Machine-learning estimates, not calculations

Calculations on tetragonal Zr<sub>3</sub>Si (100) with a B2 PrCd (110) overlayer with estimated r2SCAN+rVV10 yield a separation work of 2.5 J m⁻².
Calculations on I-42d MgGeP2(100) on Pm-3m Rb3AuO(100) with estimated r2SCAN+rVV10 yield a separation work of 1.5 J m⁻².
Calculations on Pb (001) deposited on rutile-type MgF<sub>2</sub> (101) with estimated r2SCAN+rVV10 (remark: this method failed a lab check: a work of adhesion's change between two substrates) yield an ideal work of separation (W<sub>sep</sub>) of 0.3 J m⁻².
Calculations on cubic ZrO<sub>2</sub> (110) with a cubic TiRu (100) overlayer with estimated r2SCAN+rVV10 (remark: this method failed a lab check: work of separation) yield a separation work of 2.3 J m⁻².
Calculations on Pm-3n Mo3Si(111) on Fm-3m Rb2PtCl6(111) with estimated r2SCAN+rVV10 (remark: this method failed a lab check: work of separation) yield a separation work of 1.6 J m⁻².
With estimated r2SCAN+rVV10, we obtain for W (110) deposited on cubic perovskite-type KMgF<sub>3</sub> (110) (remark: this method failed a lab check: a work of adhesion's change between two substrates) an ideal work of separation (W<sub>sep</sub>) of 0.7 J m⁻².
Calculations on cubic TaN (100) with an orthorhombic Pt<sub>2</sub>Ge<sub>3</sub> (100) overlayer with estimated r2SCAN+rVV10 yield a separation work of 2.2 J m⁻².
With estimated r2SCAN+rVV10, we obtain for face-centered cubic Ac (100) with a hexagonal Tc (10-11) overlayer a separation work of 3 J m⁻².
Calculations on Cmcm TiSi2(010) on C2/c Ta6S(100) with estimated r2SCAN+rVV10 yield a separation work of 3.9 J m⁻².
Calculations on orthorhombic SrSn (001) with a cubic BaNbO<sub>3</sub> (111) overlayer with estimated r2SCAN+rVV10 yield a separation work of 1.4 J m⁻².
With estimated r2SCAN+rVV10, we obtain for tetragonal Zr<sub>3</sub>Te (110) with a cubic LaCd (110) overlayer a separation work of 2.5 J m⁻².
With estimated r2SCAN+rVV10, we obtain for cubic Laves phase YRh<sub>2</sub> (110) with an orthorhombic ZrPtGe (100) overlayer a separation work of 4.3 J m⁻².
With estimated r2SCAN+rVV10, we obtain for rhombohedral CaCN<sub>2</sub> (01-12) with a hcp Er (10-10) overlayer (remark: this method failed a lab check: work of separation) a separation work of 1.3 J m⁻².
With estimated r2SCAN+rVV10, we obtain for monoclinic Ni<sub>3</sub>Sn<sub>4</sub> (100) with a hexagonal NbN (10-10) overlayer a separation work of 2 J m⁻².
Calculations on Li(110) on Na2O(111) (antifluorite structure) with estimated r2SCAN+rVV10 (remark: this method failed a lab check: a work of adhesion's change between two substrates) yield an ideal work of separation (W<sub>sep</sub>) of 0.6 J m⁻².
Calculations on Fd-3m LiGa(100) on I4/mmm WSi2(101) with estimated r2SCAN+rVV10 yield a separation work of 2 J m⁻².
Calculations on palmierite-type Sr<sub>3</sub>V<sub>2</sub>O<sub>8</sub> (01-12) with a TaN (10-10) (P-62m) overlayer with estimated r2SCAN+rVV10 (remark: this method failed a lab check: work of separation) yield a separation work of 1.8 J m⁻².
Calculations on monoclinic ZrTe<sub>3</sub> (001) with a rhombohedral Bi (01-15) overlayer with estimated r2SCAN+rVV10 yield a separation work of 0.3 J m⁻².
With estimated r2SCAN+rVV10, we obtain for Au (001) deposited on Si-ended caesium chloride-type RuSi (111) (remark: this method has passed no lab check, and failed one on pairs that react) an ideal work of separation (W<sub>sep</sub>) of 2.8 J m⁻².
With estimated r2SCAN+rVV10, we obtain for P4mm PbTiO3(210) on I-42d MgGeAs2(001) a separation work of 1.2 J m⁻².
With estimated r2SCAN+rVV10, we obtain for monoclinic Pt<sub>3</sub>Si (10-1) with a hexagonal Pm (0001) overlayer a separation work of 3.8 J m⁻².
Calculations on P21/c La2Si2O7(001) on C2/c CaAl4O7(100) with estimated r2SCAN+rVV10 yield a separation work of 1.9 J m⁻².
Calculations on orthorhombic GeSe (100) with a tetragonal SrGa<sub>4</sub> (101) overlayer with estimated r2SCAN+rVV10 (remark: this method failed a lab check: work of separation) yield a separation work of 0.8 J m⁻².
With estimated r2SCAN+rVV10, we obtain for rhombohedral MgPdF<sub>6</sub> (01-12) with an orthorhombic IrSi (011) overlayer (remark: this method failed a lab check: work of separation) a separation work of 2.5 J m⁻².